ML-r2SCAN+U predicts that Co1 Cs1 F3 [C2/m] has a vibrational free energy at 200 K of 16.9 meV per atom.
ML-r2SCAN+U gives Cr1 In1 Mn1 O6 [P$\bar{3}$1c] a vibrational free energy at 200 K of 65.4 meV per atom.